Approximate values: calculated results with some random noise added.

The approximate HSE06 functional places the migration energy barrier Em parallel to the (0 0 1) plane for Mo migration by the interstitial mechanism in WS2 (P63/mmc, bulk 2H, charge +1, unpaired electrons: 5) (remark: r2SCAN's barrier changed by -0.10 eV from the smaller supercell to the larger, so it may not be converged in the cell's size) at 0.79 eV.
For interstitial Cu (Cu_i) diffusion in tetragonal STO (doubly positive, unpaired electrons: 1), the Em (3D) at the approximate r²SCAN level of theory is about 1.7 eV.
For a system consisting of the Zr_Hf-S_O associate in monoclinic hafnia, the approximate HSE06 metastable (+1/0) defect level above the top of the valence band is about 1.5 eV.
We consider Mg on Zn's site next to interstitial H in InGaZnO4 (P2/m, an ordered alloy), for which the approximate HSE06 association energy (energy cost of separating the pair) for (Mg_Zn–H_i)• formed from Mg_Zn× + H_i• is 0.0 eV.
When Sc in place of Ga or In at the interface of In0.5Ga0.5As on InP(001) (1.43×10¹⁴ per cm²) is treated with approximate r²SCAN, the interfacial segregation energy relative to bulk In0.5Ga0.5As is -0.27 eV.
Approximate r²SCAN puts the energy required to form a vacancy for migration of the Cr_W–v_W pair in bcc tungsten (remark: The final single points moved r2SCAN's barrier by +0.25 eV, so it depends on the k-points, or on which electronic state a run finds) at 3.77 eV.
What does approximate PBE0 give for the association energy (energy cost of separating the pair) for (O_N–Sc_Al)• formed from O_N• + Sc_Al× of the Sc_Al-O_N associate in 2H-aluminum nitride? 0.3 eV.
Entry for Re on W's site next to a vacancy of Se in 2H-WSe2 (P63/mmc) (remark: the donor level of Re_W is probably too deep): approximate r²SCAN association energy (energy cost of separating the pair) for (Re_W–v_Se)× formed from Re_W× + v_Se× = 1.1 eV.
At the approximate r²SCAN level, the segregation energy at the most favorable site for Pb dissolved in Ag at 650 K is about -0.68 eV.
Entry for MoB on SiGe(110) (remark: this method failed its lab check): approximate r²SCAN with HSE06 band edges Schottky barrier height for holes = 1.33 eV.
Evaluating the highest saddle-point energy for solute jumps for migration of the S_O–v_O pair in bixbyite indium(III) oxide (doubly positive) with approximate HSE06 gives about 2.01 eV.
Note that the approximate HSE06 association energy (energy cost of separating the pair) for neutral defects for the Sn_In-N_O associate in IGZO (InGaZnO4) (P2/m, no. 10, modeled as an ordered alloy) is about 1.96 eV.
The energy difference ΔE for Ge-site substitution in bulk-like Ge, measured from the main interface site for Tl in place of Ge at the interface of GaAs on Ge(110) (1.46×10¹⁴ per cm²), according to approximate r²SCAN, is about 0.10 eV.
The approximate r²SCAN result for the energy required to form a vacancy of migration of the Ag_W–v_W pair in bcc tungsten is 3.5 eV.
At the approximate HSE06 level, the association energy (energy cost of separating the pair) for neutral defects for the O_i-Sb_Si associate in zinc-blende SiGe (modeled as an ordered alloy) is about -0.16 eV.
Property: association energy (energy cost of separating the pair) for (Ti_Hf–v_Hf)′ formed from Ti_Hf× + v_Hf′; system: the v_Hf-Ti_Hf associate in ferroelectric orthorhombic hafnia (remark: the host may rearrange around Ti_Hf–v_Hf(-1); Ti_Hf–v_Hf can rearrange into a lower defect; the host may rearrange around v_Hf(-1); v_Hf can rearrange into a lower defect); approximate HSE06 value: 0.67 eV.
Checked the approximate r²SCAN segregation energy at the most favorable site for Sn dissolved in Mo at 900 K and got -1.28 eV.
Q: What is the approximate r²SCAN+rVV10 with HSE06 band edges conduction band lineup (AgYTe2 measured from InP) for the AgYTe2(100) [P-42_1m]/InP(110) [F-43m] interface? A: about 0.85 eV.
